{"compound": "Pb3P4O13", "space_group": "P1", "method": "ML-r2SCAN shifted to the HSE06 gap", "birefringence at 589 nm": 0.0227}
{"compound": "FrRbK2Se2", "space_group": "Pmmn, No. 59", "method": "ML-r2SCAN+rVV10 shifted to the HSE06 gap", "birefringence at 589 nm": 0.032}